* cubic VN(100) covered by rhombohedral MoS₂(0001), lattice match 2: ML-r²SCAN+rVV10 minimum atom–atom distance between film and substrate 2.76 Å
* orthorhombic V₆ZnGa (Amm2): ML-r2SCAN transverse sound velocity 3.16 km/s
* cubic Ba₂BiMnO₆ (Fm3̄m): ML-r²SCAN+U density of states at the Fermi energy 0.102 per eV per atom
* Sc2TaAu9 (P4/mmm): ML-r2SCAN optical reflectivity R at 550 nm 46.5 %